A fitted model's guesses for possibly hypothetical materials (not simulated directly).

We ran ML-r²SCAN on BeTe(001) with a BaSi overlayer and found that its γ_int is -1.10 J m-2.
We ran ML-r²SCAN on tetragonal Zn14Ga8Fe35Cu5 (space group No. 139) and found that its predicted VBM–CBM gap is 0.00 eV.